Machine-learning estimates, not calculations

hexagonal NbN (10-12) grown on PrScO3 (101)
functional: ML-predicted r²SCAN+rVV10
remark: this method failed a lab check: work of separation
work of separation W_sep: 2.82 J m-2

PrMg (100) grown on LaSeF (10-10)
functional: ML-predicted r²SCAN+rVV10
remark: this method failed a lab check: work of separation
work of separation W_sep: 1.34 J m-2

P63/mcm Nb5N6(0001) on Pm-3m TbHg(110)
functional: ML-predicted r²SCAN+rVV10
work of separation W_sep: 2.54 J m-2

YSF (0001) grown on Bi2O2Te (101)
functional: ML-predicted r²SCAN+rVV10
work of separation W_sep: 0.79 J m-2

PtAl (100) grown on cubic C (100)
functional: ML-predicted r²SCAN+rVV10
remark: this method failed a lab check: work of separation
work of separation W_sep: 3.27 J m-2

Fddd TiGe2(010) on R-3 MgTiO3(0001)
functional: ML-predicted r²SCAN+rVV10
remark: this method failed a lab check: work of separation
work of separation W_sep: 0.82 J m-2

P4/mmm K2PdCl4(100) on F-43m GaP(111)B
functional: ML-predicted r²SCAN+rVV10
work of separation W_sep: 0.32 J m-2

HoTl (111) grown on TiO2 (100) (P4_2/mnm)
functional: ML-predicted r²SCAN+rVV10
remark: this method failed a lab check: work of separation
work of separation W_sep: 2.23 J m-2

Ba3SnO (100) grown on Ta2GaC (0001)
functional: ML-predicted r²SCAN+rVV10
work of separation W_sep: 2.09 J m-2

Sn (110) grown on KLaTe2 (11-20)
functional: ML-predicted r²SCAN+rVV10
remark: this method failed a lab check: work of separation
work of separation W_sep: 0.69 J m-2

Ir (110) grown on Co2Si (100)
functional: ML-predicted r²SCAN+rVV10
work of separation W_sep: 5.81 J m-2

Ta2AlC (0001) grown on ThNiSn (110)
functional: ML-predicted r²SCAN+rVV10
remark: this method failed a lab check: work of separation
work of separation W_sep: 3.4 J m-2

AlInP2 (100) [zincblende (110)] grown on rhombohedral MoS2 (0001)
functional: ML-predicted r²SCAN+rVV10
work of separation W_sep: 0.28 J m-2

Cs (110) grown on Pd5B2 (100)
functional: ML-predicted r²SCAN+rVV10
work of separation W_sep: 1.28 J m-2

interface between Cu (111) and OsB2 (210) (ruthenium diboride type)
functional: ML-predicted r²SCAN+rVV10
remark: this method has passed no lab check, and failed one on pairs that react
work of separation W_sep: 3.17 J m-2

Bi2Se3 (0001) grown on BeS (111)A
functional: ML-predicted r²SCAN+rVV10
work of separation W_sep: 0.26 J m-2